Surrogate-model predictions

According to ML-estimated HSE06, the Se_O-Ti_Ga complex in β-Ga2O3 (C2/m) has a binding energy, neutral complex from neutral partners of -0.11 eV.